# Machine-learning estimates for real and hypothetical materials (not first-principles results)

* PdMgY in P-62m, No. 189: ML-r²SCAN reflectance at 650 nm 65 %
* Bi3Rh4Ca in P4/mmm, No. 123: ML-r²SCAN reflectance at 650 nm 53 %
* AlPd2Mg3 in P4/mmm, No. 123: ML-r²SCAN reflectance at 650 nm 76 %
* RhSrGe2 in Immm, No. 71: ML-r²SCAN reflectance at 650 nm 51 %